Neural-network predictions for real and hypothetical materials (not first-principles results)

Formula	Space group	Method	Predicted bandgap energy [eV]
HfV5Ru6	Cmmm	ML-r2SCAN meta-GGA	0.00
RuPtSb6	Pmn21	ML-r2SCAN meta-GGA	0.00